AlFeZnO4 (Cmcm, no. 63) was studied in ML-HSE06, where its static ε_r equals 11.5. a Nb3B2(100)/Bi2O2Te(101) stack was studied in ML-r2SCAN+rVV10 (remark: this method failed a lab check), where its ideal work of separation (W_sep) equals 2.74 J/m2. Within ML-r2SCAN, Ce7ZrGaSi8Ni7 (Cmce, no. 64) is found to have a bulk modulus B_0 of 100 GPa. Nb8CrRh23 (P4/mmm) was studied in ML-PBEsol, where its modulus of elasticity in shear equals 154 GPa. Within ML-r2SCAN, a (100) slab of InAgRhMg (F-43m, no. 216) is found to have a work function Φ of 3.99 eV. Within ML-r2SCAN, Rb2HPO4·2H2O (P2_1/c, no. 14) is found to have a modulus of elasticity in shear of 10.8 GPa. The (01-18) surface of V2RhC (R3m) was studied in ML-r2SCAN, where its work function Φ equals 4.05 eV. A (110) slab of TiHf3C4 (Pm-3m, no. 221) was studied in an ML model of the study of adsorption in HSE06+D4 (starting from r2SCAN's structures), where its adsorption energy ΔE_S calculated with HSE06+D4 equals -2.40 eV. Within ML-r2SCAN, an isolated Ru solute atom in Fe (Im-3m, no. 229) is found to have a solution energy relative to the elemental solute of 0.37 eV. Mg(0001) on Ni2Si(100) (Co2Si structure) was studied in ML-r2SCAN+rVV10 (remark: this method failed a lab check), where its separation work equals 2.51 J/m2. Within ML-r2SCAN, Cu19Pd13 (Fm-3m, no. 225) is found to have a ρ(300 K) of 4.12 uOhm cm. A (101) slab of InNaSb4 (Pnma, no. 62) was studied in ML-r2SCAN+rVV10, where its surface formation energy equals 0.52 J/m2. amorphous Ca53Te35Si12 oxide was studied in ML-r2SCAN with HSE06's shift (remark: a learned potential made the glass; this method failed a lab check), where its estimated E_g (Tauc) equals 4.01 eV. In3GaSb4 (P-43m, no. 215) was studied in ML-r2SCAN+rVV10, where its orientation-averaged linear expansion coefficient α(300 K) equals 5.9 10⁻⁶/K. Al6SiGa (Amm2, no. 38) was studied in ML-r2SCAN, where its bare plasma frequency ω_pl equals 9.64 eV. Within ML-r2SCAN, V5Si3 in contact with c-BN(110) is found to have an interface energy of 4.08 J/m2. A (102) slab of Zn4Ni5Ti (P4/mmm, no. 123) was studied in ML-RPBE, where its RPBE-calculated nitrogen adsorption energy ΔE_N* equals -1.10 eV. amorphous Zr74Si26 oxide was studied in ML-r2SCAN with HSE06's shift (remark: a learned potential made the glass; this method failed a lab check), where its estimated E_g (Tauc) equals 5.29 eV. P21/c Pt5Se4(001) on P63mc AlN(10-10) was studied in ML-r2SCAN+rVV10 (remark: this method failed a lab check), where its ideal work of separation (W_sep) equals 1.30 J/m2. CoSr2O4 (I4/mmm, no. 139) was studied in ML-r2SCAN (remark: without LO-TO splitting), where its highest phonon wavenumber at q = 0 (without LO–TO splitting) equals 534 cm-1. Within ML-r2SCAN, Mo10CrV4Al4Mn (Pmm2, no. 25) is found to have a bulk modulus B_0 of 205 GPa. Within ML-PBEsol, a (10-17) slab of Y3B (R-3m, no. 166) is found to have a surface formation energy of 1.02 J/m2. A (01-2) slab of Ag2Zn2TiKF11 (P-1, no. 2) (from the bulk band edges) was studied in ML-r2SCAN, where its ionisation energy equals 6.70 eV. nickel containing dissolved cadmium at 600 kelvin was studied in ML-r2SCAN, where its segregation free energy at grain boundaries (ΔF_seg) equals -0.73 eV.